Estimates, from a fitted model

For each compound: ML-estimated band gap E_g [eV]; ML-estimated point of fusion [K]
Al0.2In1.8Te3, 1.11, 965
AlSiAgTe4, 1.72, 1016
Rb2GeI5.79Br0.21, 1.29, 654
BaPbS3BiF, 1.29, 1167
LaTlSnSe4, 1.47, 1097
I0.8F0.2, 1.36, 342
Ba4Zr2Dy2O11, 4.65, 2731
CeTm0.05Sc0.95O3, 3.28, 2474
Hg0.0075Cd0.7425Ga2.1Ag0.2Te4, 1.26, 1043
POBr, 4.01, 394
InSb1.94Bi0.06Te4Br, 0.78, 803
CaTiCeTeO6, 2.25, 1713
O0.05Te0.95, 0.41, 669
Cs2Ba3Te4, 3.13, 1412
Pb0.5Ge0.5Se, 0.79, 918
KPd0.4Sn1.6O3, 2.25, 1189
I0.9Br0.1, 1.26, 356
CsBS2 (#166), 3.68, 813
GeH4CBr (#61), 4.76, 331
InBSnO4, 3.18, 1303
KY(TeS3)2, 1.86, 874
Cs2Dy2Ti3S10, 1.20, 1394
Sr2SnTe4, 0.88, 1219
RbCdGa3O6, 3.66, 1640
TiCo0.16Ni0.84O3, 2.36, 1810
Zn2Ga2Se5 (#160), 2.29, 1268
Zn0.91Hg0.09Se, 2.04, 1563
SmScO2.4S0.6, 3.89, 2286
Mg0.85SiNi0.15O3, 5.73, 1766
SrSbSe3, 1.27, 1000
CsAlP2O7, 7.54, 1337
EuIr4In2Sb4 (#121), 0.28, 1529